# Values estimated by a neural network for materials that may not exist (not first-principles results)

Calculations on Zr(0001) on BaO-ended BaTiO3(001) (cubic perovskite structure) with ML-r²SCAN+rVV10 (remark: this method failed a lab check) yield an interfacial cleavage energy of 1.4 J m⁻². With ML-r²SCAN+rVV10, we obtain for Au(111) on top of MgAl₂O₄(001) (remark: this method failed a lab check) an interfacial cleavage energy of 0.7 J m⁻². Calculations on TiAl(101) on top of VB(111) with ML-r²SCAN+rVV10 (remark: this method failed a lab check) yield an interfacial cleavage energy of 4.3 J m⁻². With ML-r²SCAN+rVV10, we obtain for Cu(111) on top of BeO(11−20) (remark: this method failed a lab check) an interfacial cleavage energy of 0.6 J m⁻². Calculations on Bi(0001) on top of TiB(210) with ML-r²SCAN+rVV10 (remark: this method failed a lab check) yield an interfacial cleavage energy of 1.4 J m⁻². Calculations on V(110) on top of RuSi(110) with ML-r²SCAN+rVV10 (remark: this method failed a lab check) yield an interfacial cleavage energy of 4.9 J m⁻². With ML-r²SCAN+rVV10, we obtain for Mo(110) on top of Re-terminated ReB₂(0001) (remark: this method failed a lab check) an interfacial cleavage energy of 5.7 J m⁻². With ML-r²SCAN+rVV10, we obtain for Ni(001) on top of CdF₂(110) (remark: this method failed a lab check) an interfacial cleavage energy of 1.4 J m⁻². With ML-r²SCAN+rVV10, we obtain for W(110) on top of Ti₂N(101) (remark: this method failed a lab check) an interfacial cleavage energy of 3.8 J m⁻². Calculations on Sn(100) on top of V-terminated V₃Si(111) with ML-r²SCAN+rVV10 (remark: this method failed a lab check) yield an interfacial cleavage energy of 2.7 J m⁻². Calculations on Co(0001) on top of V-terminated V₂AlC(0001) with ML-r²SCAN+rVV10 (remark: this method failed a lab check) yield an interfacial cleavage energy of 5.3 J m⁻². Calculations on Al(001) on top of TiAl-terminated Ti₃AlC(111) with ML-r²SCAN+rVV10 (remark: this method failed a lab check) yield an interfacial cleavage energy of 3.6 J m⁻². With ML-r²SCAN+rVV10, we obtain for Ir(111) on OsB2(110) (ruthenium diboride structure) (remark: this method failed a lab check) an interfacial cleavage energy of 4.4 J m⁻². With ML-r²SCAN+rVV10, we obtain for Pb(001) on BaO-ended BaSnO3(001) (cubic perovskite structure) (remark: this method failed a lab check) an interfacial cleavage energy of 0.5 J m⁻². With ML-r²SCAN+rVV10, we obtain for Ir(001) on PdSi(011) (MnP structure) (remark: this method failed a lab check) an interfacial cleavage energy of 4.4 J m⁻². With ML-r²SCAN+rVV10, we obtain for Nb(110) on top of C-terminated W₂C(110) (remark: this method failed a lab check) an interfacial cleavage energy of 4.4 J m⁻². With ML-r²SCAN+rVV10, we obtain for Bi(0001) on top of BeO(11−20) (remark: this method failed a lab check) an interfacial cleavage energy of 0.3 J m⁻². With ML-r²SCAN+rVV10, we obtain for Cd(0001) on top of LaAlO₃(11−20) (remark: this method failed a lab check) an interfacial cleavage energy of 0.6 J m⁻². With ML-r²SCAN+rVV10, we obtain for Cr(110) on top of TeO₂(101) (remark: this method failed a lab check) an interfacial cleavage energy of 3.0 J m⁻². With ML-r²SCAN+rVV10, we obtain for Pb(111) on top of MgAl₂O₄(001) (remark: this method failed a lab check) an interfacial cleavage energy of 0.4 J m⁻². With ML-r²SCAN+rVV10, we obtain for Ga(010) on MgB2(10−11) (aluminium diboride structure) (remark: this method failed a lab check) an interfacial cleavage energy of 2.1 J m⁻². Calculations on V(110) on SnO(001) (litharge structure) with ML-r²SCAN+rVV10 (remark: this method failed a lab check) yield an interfacial cleavage energy of 1.7 J m⁻². With ML-r²SCAN+rVV10, we obtain for Al(111) on NbC(001) (rock salt structure) (remark: this method failed a lab check) an interfacial cleavage energy of 1.8 J m⁻². With ML-r²SCAN+rVV10, we obtain for CuPd(110) on MgF2(100) (rutile structure) (remark: this method failed a lab check) an interfacial cleavage energy of 0.4 J m⁻².